Estimated by a model fitted to DFT

Crystal & Symmetry & System & Functional & Remark & Result \\
\hline
alpha-Al2O3 & R-3c & nickel in place of one aluminum atom beside an aluminum atom occupying an oxygen site & surrogate HSE06 & - & complex binding energy with E_F at the valence band's top 0.72 eV \\
wurtzite AlN & P63mc & nearest-neighbour pair of substitutional Ge on the Al site and a single Cl atom replacing N & ML-estimated HSE06 & - & equilibrium binding energy at mid-gap -1.44 eV \\
ferroelectric orthorhombic HfO2 & - & Ag replacing a Hf atom paired with interstitial Li & ML-estimated HSE06 & - & binding energy of the +2 complex 0.34 eV \\
silicon & - & Cr at an interstitial site paired with an extra Ni atom between lattice sites at nearest-neighbour distance & estimated HSE06 & - & charge-neutral pair binding energy 0.3 eV \\
zinc-blende SiGe & - & O on Ge's site next to P on Ge's site, an ordered alloy & ML-predicted HSE06 & - & energy lowering upon pairing, O_Ge(-2) + P_Ge(+1) → O_Ge–P_Ge(-1) 1.12 eV \\
4H-SiC & - & nearest-neighbour configuration of the F-on-C substitution and Ag substituting for C & ML-predicted HSE06 & shallow levels aren't counted & position of the -1/-2 level above the VBM 2.46 eV \\
crystalline InGaZnO4, with Ga and Zn ordered in rows & - & substitutional Ti on the Zn sublattice beside substitutional Sb on the In sublattice & ML-estimated HSE06 & - & binding energy (positive if they attract) (Fermi level at the conduction band's bottom) -0.85 eV \\
wurtzite GaN & - & Ga_i defect in the first coordination shell of Hf on the Ga sublattice & estimated HSE06 & - & binding energy (positive if they attract) (Hf_Ga(+1) + Ga_i(+1) + 2 e⁻ → Hf_Ga–Ga_i(0)) 0.65 eV \\
diamond (C) & - & defect pair of substitutional S and a vanadium interstitial & estimated HSE06 & shallow levels aren't counted & (+1/0) charge transition level above the VBM 3.43 eV \\
GeO2 & P3121 & vacancy-mediated C diffusion, α-quartz, on O's site, paired with a vacancy of O, charge 0 & estimated r2SCAN & - & rate-limiting migration barrier 3.04 eV \\
β-Ga2O3 & - & C atom at an interstitial site with charge +2 & ML-estimated HSE06 & - & diffusion barrier 1.31 eV \\
zinc-blende GaAs & - & P on Ga's site next to Si on As's site & ML-predicted HSE06 & - & binding energy (positive if they attract) (between neutral defects) 1.62 eV \\
α-quartz SiO2 & - & Al_Si-Sc_Si pair & ML-estimated HSE06 & - & neutral complex dissociation energy 0.74 eV \\
rhombohedral LaAlO3 & - & Sr on the La site beside an Ag atom occupying a La site & estimated HSE06 & shallow levels aren't counted & -2/-3 charge-state transition energy above the VBM 1.3 eV \\
monoclinic ZrO2 & - & nearest-neighbor pair of interstitial H and substitutional Zr on the O sublattice & estimated HSE06 & shallow levels aren't counted & thermodynamic +5/+3 level above the valence band 2.65 eV \\
HfZrO4 & Pc & Hf on O's site next to In on Hf's site, an ordered alloy & estimated HSE06 & shallow levels aren't counted & E(+5/+3) − E_VBM 2.48 eV \\
hexagonal La2O3 & - & aluminum at a lanthanum site next to substitutional zinc on the lanthanum sublattice & surrogate HSE06 & - & pair binding energy at total charge +2 0.44 eV \\